Surrogate-model predictions

hexagonal BaAg₅ (10-10) on top of cubic V₃Si (111) | ML-predicted r²SCAN+rVV10 | work of separation (WoS): 2.64 J m⁻²
tetragonal CuInS₂ (110) on top of cubic LaAlO₃ (110) | ML-predicted r²SCAN+rVV10 | work of separation (WoS): 1.3 J m⁻²
cubic LaSe (100) on top of cubic Ba₃SnO (100) | ML-predicted r²SCAN+rVV10 | work of separation (WoS): 0.96 J m⁻²
Fm-3m Pt(111) on P4132 Nb3Al2C(100) | ML-predicted r²SCAN+rVV10 | work of separation (WoS): 4.91 J m⁻²
δ-NbN (100) on top of hexagonal CrSb (10-10) | ML-predicted r²SCAN+rVV10 | work of separation (WoS): 0.87 J m⁻²
B₂₇-TiB (101) on top of tetragonal Nb₃B₂ (110) | ML-predicted r²SCAN+rVV10 | work of separation (WoS): 4.39 J m⁻²
L12 VRh₃ (100) on top of tetragonal CoPt (100) | ML-predicted r²SCAN+rVV10 | work of separation (WoS): 5.31 J m⁻²
hexagonal Ti₂InN (0001) on top of tetragonal Ta₂Si (101) | ML-predicted r²SCAN+rVV10 | work of separation (WoS): 4.25 J m⁻²
cubic Ir (111) on top of CaCu5-type ThIr₅ (0001) | ML-predicted r²SCAN+rVV10 | work of separation (WoS): 5.48 J m⁻²
cubic HoTl (111) on top of L12 ScRh₃ (111) | ML-predicted r²SCAN+rVV10 | work of separation (WoS): 3.39 J m⁻²
P42/n Zr3Si(110) on Pnnm Pd2B(101) | ML-predicted r²SCAN+rVV10 | work of separation (WoS): 4.26 J m⁻²
Pm-3m FeNi3(100) on Im-3m V(110) | ML-predicted r²SCAN+rVV10 | work of separation (WoS): 6.42 J m⁻²
Pt (111)–InTaO₄ (010) interface | ML-predicted r²SCAN+rVV10 (remark: this method failed a lab check: a work of adhesion's change between two substrates) | interfacial cleavage energy: 1.31 J m⁻²
CsCl-type SmRh (110) on top of antifluorite Na₂Te (111) | ML-predicted r²SCAN+rVV10 (remark: this method failed a lab check: work of separation) | work of separation (WoS): 0.7 J m⁻²
cubic PrN (100) on top of tetragonal LaOBr (001) | ML-predicted r²SCAN+rVV10 | work of separation (WoS): 0.34 J m⁻²
Ce (111)–MoB₂ (10−14) interface | ML-predicted r²SCAN+rVV10 (remark: this method has passed no lab check, and failed one on pairs that react) | interfacial cleavage energy: 3.51 J m⁻²
In(101) on AlF3(11−20) (rhombohedral trifluoride structure) | ML-predicted r²SCAN+rVV10 (remark: this method failed a lab check: a work of adhesion's change between two substrates) | interfacial cleavage energy: 0.24 J m⁻²
Al (001)–TiAl-terminated Ti₃AlC (111) interface | ML-predicted r²SCAN+rVV10 (remark: this method has passed no lab check, and failed one on pairs that react) | interfacial cleavage energy: 3.27 J m⁻²
I4/mcm CoSn2(100) on P4/nmm SnO(001) | ML-predicted r²SCAN+rVV10 (remark: this method failed a lab check: work of separation) | work of separation (WoS): 0.44 J m⁻²
Cmcm HfGe2(010) on Fd-3m LuIr2(111) | ML-predicted r²SCAN+rVV10 | work of separation (WoS): 3.92 J m⁻²
Ca (111)–Ta-terminated ε-TaN-structured TaN (0001) interface | ML-predicted r²SCAN+rVV10 (remark: this method has passed no lab check, and failed one on pairs that react) | interfacial cleavage energy: 3.02 J m⁻²
orthorhombic PtGe (101) on top of bcc V (110) | ML-predicted r²SCAN+rVV10 | work of separation (WoS): 4.29 J m⁻²
orthorhombic Nb₂C (201) on top of NaCl-type ThGe (100) | ML-predicted r²SCAN+rVV10 | work of separation (WoS): 2.99 J m⁻²
Au (001)–OsB₂ (110) interface | ML-predicted r²SCAN+rVV10 (remark: this method has passed no lab check, and failed one on pairs that react) | interfacial cleavage energy: 2.78 J m⁻²